amorphous Ti–Zr–Ta–B (71 at.% Ti, 7 at.% Zr, 6 at.% Ta and 16 at.% B) was studied in ML-r2SCAN (remark: a learned potential made the glass), where its mass density equals 5.54 g/cm³.

Within ML-r2SCAN, a single Co ↔ Pt site swap in PtCo (space group Pm-3m) (charge: 0) is found to have a defect formation energy E_form of a closely spaced antisite pair of 0.58 eV.

Within ML-r2SCAN, Au2V7CaFr7F50 (space group R-3) is found to have a predicted energy gap of 2.41 eV.

Within ML-r²SCAN+rVV10, Ge4SeO3 (space group P-1) is found to have an enthalpy of formation of -0.95 eV per atom.

Sr2B2O5 (space group C2/m) was studied in ML-r2SCAN, where its Tr(κ_L)/3 of the isotopically pure material at 300 K (BTE, r2SCAN functional) equals 3.11 W/mK.

P3221 SiO2(01-11) on I-42m Cu2CdGeTe4(001) was studied in ML-r²SCAN+rVV10 (remark: this method failed a lab check), where its work per unit area to separate the interface into two free surfaces equals 0.75 J/m^2.

B migration by the vacancy mechanism in Cr3B7O13Cl (space group F-43c) (charge: 2, path: the easiest) was studied in ML-HSE06 on a learned potential's paths, where its migration barrier E_m equals 2.38 eV.

Sc5Sn3/GaAs (001) was studied in ML-r2SCAN, where its interfacial energy σ equals -0.70 J/m^2.

Co replacing Ta in TaGaSrO5 (space group C2/c) was studied in ML-r²SCAN with HSE06 band edges (remark: further charges may be stable), where its trap level E_t − E_v (+/0) equals 1.05 eV.

MgBa2As2O8 (space group P21/m) was studied in ML-HSE06, where its ion-clamped dielectric constant equals 2.83.

Within ML-r²SCAN with HSE06's shift, amorphous Bi-La-O (cation ratio Bi:La = 78:22) (remark: a learned potential made the glass; this method failed a lab check) is found to have a predicted Tauc gap of 3.03 eV.

gold monoselenide (space group I4/m) was studied in ML-r²SCAN+rVV10, where its predicted energy gap equals 0.00 eV.